Estimated by a model fitted to DFT

Q: What does ML-estimated r2SCAN+rVV10 give for P-3m1 PtSe2(0001) on I4/mmm TiH2(101)?
A: The work of separation is 0.84 J/m².

Task: estimate the ML-estimated r2SCAN+rVV10 result for the NbTe2(20-1)/Pt6Si5(001) interface.
Answer: work of separation 1.42 J/m²

Q: What does ML-estimated r2SCAN+rVV10 give for P4/nmm HfSiS(001) on I4/mcm Hf2Si(101)?
A: The work of separation is 1.34 J/m².

Q: What does ML-estimated r2SCAN+rVV10 give for the Pt(100)/CuS2(100) interface?
A: The work of separation is 2.36 J/m².

Task: estimate the ML-estimated r2SCAN+rVV10 result for P63/mmc Ru(0001) on P-3m1 CaCd2As2(0001) (remark: this method failed a lab check: work of separation).
Answer: work of separation 1.96 J/m²

Q: What does ML-estimated r2SCAN+rVV10 give for Pmmn Cu3Sn(001) on P63/mmc PtSb(10-10)?
A: The work of separation is 1.85 J/m².

Task: estimate the ML-estimated r2SCAN+rVV10 result for the LaRh2(111)/RbHgF3(110) interface (remark: this method failed a lab check: work of separation).
Answer: work of separation 3.11 J/m²

Task: estimate the ML-estimated r2SCAN+rVV10 result for the Nb3Pt(111)/CuCl(111)A interface (remark: this method failed a lab check: work of separation).
Answer: work of separation 2.66 J/m²

Task: estimate the ML-estimated r2SCAN+rVV10 result for the NbAs(001)/SiO2(100) [I-42d] interface (remark: this method failed a lab check: work of separation).
Answer: work of separation 2.99 J/m²

Task: estimate the ML-estimated r2SCAN+rVV10 result for the RuO2(110)/HgCdTe2(112) [zincblende (110)] interface (remark: this method failed a lab check: work of separation).
Answer: work of separation 0.91 J/m²

Q: What does ML-estimated r2SCAN+rVV10 give for the TiRu(100)/Nb2Se(001) interface?
A: The work of separation is 2.58 J/m².

Q: What does ML-estimated r2SCAN+rVV10 give for the Ta5Si3(211)/BiI3(0001) interface (remark: this method failed a lab check: work of separation)?
A: The work of separation is 0.84 J/m².

Q: What does ML-estimated r2SCAN+rVV10 give for P42/mnm RuO2(110) on P6/mmm MgB2(10-11)?
A: The work of separation is 3.09 J/m².

Task: estimate the ML-estimated r2SCAN+rVV10 result for the SiC2N4(111)/InI(001) interface.
Answer: work of separation 0.61 J/m²

Q: What does ML-estimated r2SCAN+rVV10 give for the V6Si5(011)/TiO2(110) [P42/mnm] interface (remark: this method failed a lab check: work of separation)?
A: The work of separation is 1.57 J/m².

Task: estimate the ML-estimated r2SCAN+rVV10 result for the Pd3Sn(111)/LiNbO2(0001) interface (remark: this method failed a lab check: work of separation).
Answer: work of separation 1.18 J/m²

Task: estimate the ML-estimated r2SCAN+rVV10 result for Pnma Pt3Ge2(001) on P-62m Pd2Si(10-10).
Answer: work of separation 2.61 J/m²

Task: estimate the ML-estimated r2SCAN+rVV10 result for Be(0001) on ZrC(110) (rock salt structure) (remark: this method has passed no lab check, and failed one on pairs that react).
Answer: work of separation 3.93 J/m²

Task: estimate the ML-estimated r2SCAN+rVV10 result for the Rb2CaH4(001)/Rb2PtS2(011) interface.
Answer: work of separation 0.26 J/m²

Task: estimate the ML-estimated r2SCAN+rVV10 result for Hf-terminated SrHfO3(010) (orthorhombic perovskite structure) covered by Zn(0001) (remark: this method failed a lab check: a work of adhesion's change between two substrates).
Answer: work of separation 0.77 J/m²

Task: estimate the ML-estimated r2SCAN+rVV10 result for P63/mmc K3As(0001) on Immm Li2PdO2(011).
Answer: work of separation 0.68 J/m²

Q: What does ML-estimated r2SCAN+rVV10 give for the Ta(110)/TaN(10-10) [P-6m2] interface?
A: The work of separation is 4.07 J/m².

Task: estimate the ML-estimated r2SCAN+rVV10 result for Pm-3m SrHg(111) on P4/nmm LaOBr(001) (remark: this method failed a lab check: work of separation).
Answer: work of separation 0.44 J/m²

Task: estimate the ML-estimated r2SCAN+rVV10 result for the PrCd(110)/Pd(111) interface.
Answer: work of separation 3.79 J/m²